Ni2TeS6 in P4_2/mnm, tetragonal by ML-HSE => predicted bandgap 0.00 eV